Read every value below as a machine-learned estimate of what the stated method would give, not as a calculation or measurement. Some random noise has been added.

The ML-predicted r2SCAN data give the segregation energy (negative when the best interface site is more stable than a site inside the semiconductor) for Se occupying one Ge site at the buried interface of Lu5Si3-covered Ge(001) (remark: an idealized interface) as about -3.7 eV.
The ML-predicted r2SCAN number for the interface segregation energy (lowest-energy interface site minus semiconductor bulk site) of a substitutional In atom at the AuSn/Si(001) interface (remark: an idealized interface) is -1.6 eV.
System: TiSi on Ge(110) with O at an interstitial site at the interface (remark: an idealized interface); functional: ML-predicted r2SCAN; interface segregation energy (lowest-energy interface site minus semiconductor bulk site): -1.6 eV.
Note that the ML-predicted HSE06 defect-defect binding energy for Ta at an interstitial site directly beside one Fe atom in place of a host Ga atom in β-Ga2O3 (remark: all defects neutral) is about 2.6 eV.
The work of adhesion (energy per area to part the interface into relaxed surfaces, leaving the impurity where the energy is lower) obtained with ML-predicted r2SCAN for the interface between Ag(001) and Ta-ended 211 MAX-type Ta2AlC(0001) containing a sheet density of 6.1e14 S atoms per cm² (remark: not checked against measurements) is 0.5 J/m².
